{"compound": "RaSrZn4V4O16", "space_group": "I-4c2", "method": "ML-HSE06, on the structure from r²SCAN+U", "high-frequency dielectric constant (HSE06)": 3.60}
{"compound": "Fr2PbO2", "space_group": "P-1", "method": "ML-r²SCAN", "optical dielectric constant calculated with r2SCAN": 3.91}
{"compound": "Ni2MnGeO6", "space_group": "Pna21", "method": "ML-HSE06", "ion-clamped dielectric constant": 5.17}
{"compound": "Zn5SSe4", "space_group": "R3m", "method": "ML-r²SCAN", "ion-clamped dielectric constant": 6.18}
{"compound": "BaCuAuO4", "space_group": "C2/m", "method": "ML-r²SCAN", "optical dielectric constant calculated with r2SCAN": 5.78}
{"compound": "Mg4OSe3", "space_group": "P-43m", "method": "ML-r²SCAN", "ion-clamped dielectric constant": 4.24}
{"compound": "Ba2AsBr", "space_group": "R-3m", "method": "ML-r²SCAN", "optical dielectric constant calculated with r2SCAN": 5.32}
{"compound": "CoPd3O6", "space_group": "Cmmm", "method": "ML-HSE06", "ion-clamped dielectric constant": 10.5}
{"compound": "HfSiS4", "space_group": "I41/amd", "method": "ML-r²SCANh", "ion-clamped dielectric constant": 6.56}
{"compound": "CaFeOTe", "space_group": "Pnma", "method": "ML-HSE06, on the structure from r²SCAN", "ion-clamped dielectric constant": 5.69}
{"compound": "Rb2V6In4O21", "space_group": "Fd-3m", "method": "ML-r²SCAN", "ion-clamped dielectric constant": 4.61}
{"compound": "Tb2Ti2O5S2", "space_group": "I4/mmm", "method": "ML-r²SCAN", "ion-clamped dielectric constant": 6.21}